The numbers that follow are not calculations or measurements: all are machine-learned estimates of what the specified method would give. Some random noise has been added.

For an extra B atom between lattice sites where amorphous In0.9P0.1O1.6 meets Si(001) (remark: an idealized interface; a learned potential made the glass), we find the estimated r2SCAN interfacial segregation energy to be about -4.2 eV.
The estimated r2SCAN bulk-to-interface segregation energy for an extra Hf atom between lattice sites at the interface of Si(111) with an overlayer of ScNi2Ga (relaxed from COD 1523490) (remark: an idealized interface) is -2.4 eV.
Here the interfacial segregation energy (energy at the preferred interface site, taking the semiconductor interior as zero) for Al at a site normally held by Ge at the plane of contact between CoSi2 and Ge(110) (remark: an idealized interface) is given by estimated r2SCAN as -1.0 eV.
As for interstitial Ta at the buried interface of amorphous Nb2O5-covered Si(001) (remark: an idealized interface; a learned potential made the glass), the interface segregation energy with estimated r2SCAN comes out at about -0.8 eV.
Method: estimated r2SCAN; property: segregation energy (dopant energy at the best interface site minus that inside the semiconductor); structure: the Hf_i defect at the Pt2Ge (Fe2P type)/Si(001) interface (remark: an idealized interface); value: -3.1 eV.
For In occupying one Si site at the boundary between Si(110) and a film of GdSi (remark: an idealized interface), the interfacial segregation energy (energy at the preferred interface site, taking the semiconductor interior as zero) at the estimated r2SCAN level of theory is about -1.2 eV.
Applied to substitutional Te on the Si site at the buried interface of TaC-covered Si(001) (remark: an idealized interface), estimated r2SCAN gives the segregation energy per dopant atom as -1.62 eV.
For the segregation energy (negative when the best interface site is more stable than a site inside the semiconductor) for a single Ag interstitial at an interface site in the TiNi2Ga/Ge(110) stack (remark: an idealized interface), the estimated r2SCAN value is -1.49 eV.
The estimated r2SCAN interface segregation energy for the Mg_Si substitutional defect at the buried interface of Ni3Sn4-covered Si(001) (remark: an idealized interface) is -2.59 eV.
System: one As atom in place of a host Si atom at an interface site in the WSi2/SiGe(001) stack (remark: an idealized interface); functional: estimated r2SCAN; segregation energy (negative when the best interface site is more stable than a site inside the semiconductor): -1.1 eV.
Method: estimated r2SCAN; property: segregation energy per dopant atom; structure: interstitial C at an interface site in the V3Ge (relaxed from COD 1538974)/Si(110) stack (remark: an idealized interface); value: about -2.2 eV.
Note on Pd3B on Si(001) with an extra Pd atom between lattice sites at the interface (remark: an idealized interface): segregation energy per atom (most stable interface position minus a position inside the semiconductor) with estimated r2SCAN is about -1.49 eV.
Turning to the F_i defect located at the Ge(001)/ScAs boundary (remark: an idealized interface), the estimated r2SCAN interface segregation energy (referenced to the dopant inside the semiconductor, negative if the best interface site attracts it) amounts to about -1.7 eV.
The entry for a single Zn interstitial at the interface of Si(111) with an overlayer of Sc5Si3 (remark: an idealized interface) records the estimated r2SCAN segregation energy as about -1.57 eV.
When Sn on the Si sublattice in the interfacial region of Ni2In3/Si(001) (remark: an idealized interface) is treated with estimated r2SCAN, the segregation energy (minimum dopant energy over interface sites minus its energy within the semiconductor) is about -0.8 eV.
As for substitutional Zn on the Ge site at the buried interface of TaMoN-covered Ge(001) (remark: an idealized interface), the bulk-to-interface segregation energy with estimated r2SCAN comes out at -1.0 eV.
Result for substitutional P at the boundary between Ge(001) and a film of Ga (α-gallium) (remark: an idealized interface), estimated r2SCAN level, bulk-to-interface segregation energy: -1.1 eV.
